Learned estimates of DFT results (not calculations).

When Ca<sub>2</sub>Co<sub>21</sub>Ag<sub>3</sub>Ge<sub>14</sub> (space group P-3m1) is calculated with ML-r²SCAN, the plasma frequency is 2.37 eV.

When Na<sub>2</sub>Sc<sub>9</sub>B<sub>16</sub> (space group P-3m1) is calculated with ML-r²SCAN, the plasma frequency is 3.00 eV.

We ran ML-r²SCAN on Ba2Sr4In2Ga (space group Fmmm) and found that its plasma frequency is 2.29 eV.

We ran ML-r2SCAN+rVV10 on Mg<sub>15</sub>SiHgBi<sub>3</sub>Sb (space group R3m) and found that its plasma frequency is 2.81 eV.

When Ag<sub>5</sub>FeRu<sub>6</sub> (space group Immm) is calculated with ML-r²SCAN, the plasma frequency is 3.63 eV.

We ran ML-r²SCAN on Mg5TaNi6 (space group Cmmm) and found that its plasma frequency is 3.90 eV.

We ran ML-r²SCAN on CuW<sub>7</sub> (space group Im-3m) and found that its plasma frequency is 5.23 eV.

We ran ML-r²SCAN on Ca3Rh4Ge4 (space group Immm) and found that its plasma frequency is 3.35 eV.

We ran ML-r²SCAN on Sr2Ni5Ga4 (space group Fmmm) and found that its plasma frequency is 3.25 eV.

We ran ML-r²SCAN on ZrPdGa<sub>2</sub> (space group Pnma) and found that its plasma frequency is 1.62 eV.

We ran ML-r²SCAN on Ti<sub>4</sub>AgGa<sub>5</sub> (space group P4/mmm) and found that its plasma frequency is 3.98 eV.

We ran ML-r²SCAN on Hf2Zr5B4N4 (space group P3m1) and found that its plasma frequency is 3.37 eV.

We ran ML-r²SCAN on BaAgAuMg<sub>2</sub> (space group Imm2) and found that its plasma frequency is 4.73 eV.

We ran ML-r²SCAN on Hf<sub>2</sub>NiPd<sub>3</sub>Si<sub>4</sub> (space group P-4m2) and found that its plasma frequency is 3.82 eV.

We ran ML-r²SCAN on Y<sub>5</sub>Zn<sub>2</sub>Ag<sub>4</sub>Sn<sub>4</sub>Rh (space group Immm) and found that its plasma frequency is 2.51 eV.

When TiAl<sub>2</sub>Zn<sub>2</sub>InCo<sub>2</sub> (space group P-31m) is calculated with ML-r²SCAN, the plasma frequency is 3.08 eV.